Machine-learning estimates, not calculations

| Compound | Functional | Work of separation [J/m²] |
|---|---|---|
| film of monoclinic Ni<sub>3</sub>Sn<sub>4</sub>(100) on WC-type MoP(10-10) | surrogate r2SCAN+rVV10 | 2.59 |